| formula | theory | areal energy density of the interface [J/m^2] |
|---|---|---|
| AlGaN2 (000-1)/ZrTe3 interface | ML-r2SCAN meta-GGA | 1.5 |
| Ge (111)/Au3In interface | ML-r2SCAN meta-GGA | 0.3 |
| AlGaN2 (0001)/α-FeSi2 interface | ML-r2SCAN meta-GGA | 1.1 |
| H-terminated diamond (111)/YIn3 interface | ML-r2SCAN meta-GGA | -0.3 |
| In2AsP (110)/Sc3Si5 interface | ML-r2SCAN meta-GGA | 0.1 |
| c-BN (110)/VIr3 interface | ML-r2SCAN meta-GGA | 4.1 |
| AlGaN2 (0001)/ScIn3 interface | ML-r2SCAN meta-GGA | 0.5 |
| c-BN (001)/Er interface | ML-r2SCAN meta-GGA | 0.7 |